Surrogate-model predictions

body-centered cubic Mo(100)/cubic Laves phase NdMg2(111) by surrogate r2SCAN+rVV10 → W_sep 3.17 J m⁻²
cubic LaMg(100)/cubic Si(100) by surrogate r2SCAN+rVV10 (remark: this method failed a lab check: work of separation) → W_sep 3.9 J m⁻²
I4/mmm In(110) on P-43m Cu3TaS4(100) by surrogate r2SCAN+rVV10 (remark: this method failed a lab check: work of separation) → W_sep 0.84 J m⁻²
cubic Ag2O(100)/orthorhombic KO(110) by surrogate r2SCAN+rVV10 → W_sep 1.16 J m⁻²
P41212 Ti5Si4(101) on P21/c Ag2SiS3(001) by surrogate r2SCAN+rVV10 (remark: this method failed a lab check: work of separation) → W_sep 1.75 J m⁻²
Fm-3m LaTe(100) on F-43m DyNiSb(100) by surrogate r2SCAN+rVV10 (remark: this method failed a lab check: work of separation) → W_sep 1.76 J m⁻²
Pm-3m ScF3(100) on P4/nmm SrHBr(001) by surrogate r2SCAN+rVV10 → W_sep 0.43 J m⁻²
Ni(001) on TiO2(110) (brookite structure) by surrogate r2SCAN+rVV10 (remark: this method failed a lab check: a work of adhesion's change between two substrates) → W_sep 1.58 J m⁻²
monoclinic CoGe(100)/rhombohedral Y2C(10-14) by surrogate r2SCAN+rVV10 → W_sep 3.25 J m⁻²
tetragonal MoO2(100)/anosovite-type Ta3N5(001) by surrogate r2SCAN+rVV10 (remark: this method failed a lab check: work of separation) → W_sep 1.26 J m⁻²
tetragonal PdHg(110)/cubic ZnTe(111)A by surrogate r2SCAN+rVV10 (remark: this method failed a lab check: work of separation) → W_sep 0.82 J m⁻²
I4/mmm Pr2O2Te(101) on R-3m RbErS2(0001) by surrogate r2SCAN+rVV10 → W_sep 0.9 J m⁻²
trigonal Tm2O2S(0001)/zinc-blende AgI(110) by surrogate r2SCAN+rVV10 → W_sep 0.33 J m⁻²
face-centered cubic Au(100)/hexagonal LaZn5(0001) by surrogate r2SCAN+rVV10 → W_sep 2.99 J m⁻²
Pnma IrSi(011) on I-42d CaGeN2(100) by surrogate r2SCAN+rVV10 (remark: this method failed a lab check: work of separation) → W_sep 3.08 J m⁻²
Pt(001)/MoC(10−11) interface by surrogate r2SCAN+rVV10 (remark: this method has passed no lab check, and failed one on pairs that react) → W_sep 4.87 J m⁻²
orthorhombic FeAl3Si2(001)/body-centered cubic Ta(100) by surrogate r2SCAN+rVV10 → W_sep 4.09 J m⁻²
Pm-3m MgPd(100) on P213 ZrOS(100) by surrogate r2SCAN+rVV10 (remark: this method failed a lab check: work of separation) → W_sep 1.64 J m⁻²
B1 MgO(100)/orthorhombic AlTaO4(010) by surrogate r2SCAN+rVV10 → W_sep 1.1 J m⁻²
hexagonal Hf(10-10)/rhombohedral KHoS2(10-14) by surrogate r2SCAN+rVV10 (remark: this method failed a lab check: work of separation) → W_sep 1.6 J m⁻²
cubic SrF2(110)/cubic KMgF3(100) by surrogate r2SCAN+rVV10 → W_sep 1.05 J m⁻²
P6/mmm NbAu2(10-10) on Cmcm ZrSi2(021) by surrogate r2SCAN+rVV10 → W_sep 3.61 J m⁻²
face-centered cubic Pt(111)/CrB-type TaB(010) by surrogate r2SCAN+rVV10 → W_sep 5.98 J m⁻²
Au(001) on PtCoO2(11−20) (delafossite structure) by surrogate r2SCAN+rVV10 (remark: this method has passed no lab check, and failed one on pairs that react) → W_sep 1.88 J m⁻²